Predictions of a model fitted to DFT for possibly hypothetical materials:

[ML-r2SCAN+rVV10 with HSE06 band edges] magnesium fluoride (100) (P4_2/mnm)/tungsten diselenide (0001) (P6_3/mmc) interface: valence offset (film less substrate) = -6.2 eV
[ML-HSE06 on a learned potential's paths] Br4GeO7Se2Zn4 [Pccn, #56], migration of the bromine vacancy, ion charge: -1, path: the easiest: migration barrier = 0.8 eV
[ML-r2SCAN] cobalt dioxide (CoO2) [I-42m, #121]: shear modulus = 17 GPa
[ML-HSE06] TlH2F3 [C2/c]: predicted band gap = 6.0 eV
[ML-r2SCAN] VGe2 on Si(110): interface energy = 0.9 J/m²
[ML-r2SCAN+rVV10] HfMn2Se6 [P-3m1, #164]: formation energy = -0.9 eV per atom
[ML-r2SCAN with HSE06 band edges] AlGaAs2(001) covered by lanthanum tristannide (remark: this method failed a lab check): electron barrier = 0.7 eV
[ML-r2SCAN] Co7NiOsPtRe [Im-3m, #229], (321)-oriented surface: work function = 4.8 eV
[ML-r2SCAN] HfTi2VZn3Fe [Fm-3m]: formation energy = -0.2 eV per atom
[ML-r2SCAN] Au5Ba10SrZn [Aea2, #41]: plasma frequency = 1.6 eV
[an ML model of a dielectric-dependent hybrid+SOC] Ba0.5Sr0.5Sn0.5Ge0.5O3–BaxSr1−xTiO3 (x = 0.5) heterointerface on a (001) GdScO3 substrate (remark: this method failed a lab check): hole barrier from the first layer into the second = -0.5 eV
[ML-optB86b-vdW] C2CaK2O6 [P-1, #2]: formation energy = -2.1 eV per atom
[ML-r2SCAN] Au5CuSi [P4/mmm, #123], (001)-oriented surface: work function = 4.9 eV
[ML-r2SCAN] amorphous 36.1B2O3–63.9TiO2 (mol%) (remark: a learned potential made the glass): static dielectric constant = 12
[ML-r2SCAN] MgO6SnTe [P-31c, #163]: formation energy = -1.7 eV per atom
[ML-HSE06 on a learned potential's paths] tin disulfide (SnS2) [P-3m1, #164], migration of the sulfur vacancy, ion charge: -2, path: the easiest: migration barrier = 1.3 eV
[ML-r2SCAN] Au3B3BiLu2Pd [R3, #146], (10-17)-oriented surface: surface energy = 1.0 J/m²
[an ML model of the study of a defect (r2SCAN, against HSE06's band edges)] germanium carbide (GeC) [P6_3mc, #186], gallium atom occupying a germanium lattice site (remark: further charges may be stable): defect's formation energy in mid-gap, under the growth that favours it = 0.6 eV
[ML-r2SCAN] Se2TeZr3 [P-6m2, #187]: shear modulus = 69 GPa
[ML-r2SCAN+rVV10 with HSE06 band edges] As14Sr3 [P2_1/c, #14], vacancy on the arsenic sublattice (remark: further charges may be stable): transition level above valence band (0/-1) = 1.0 eV
[ML-r2SCAN] NbO8RbV2 [Pnma, #62], neutral vacancy on the oxygen sublattice, in the oxygen-rich limit: formation energy = 3.9 eV
[an ML model of the study of a defect (r2SCAN, against HSE06's band edges)] ordered In0.75Ga1.25O3 [Ia-3d, #230], aluminum at an interstitial site (remark: further charges may be stable): defect's formation energy in mid-gap, under the growth that favours it = -0.9 eV
[ML-r2SCAN+rVV10] Al2Ca4GaGeN7 [Pmn2_1, #31], (010)-oriented surface: surface energy = 1.4 J/m²
[ML-r2SCAN+rVV10 with HSE06 band edges] lanthanum oxyorthosilicate (010) (P2_1/c) with a silver(100) (Fm-3m) overlayer (remark: this method failed a lab check): electron barrier = 2.7 eV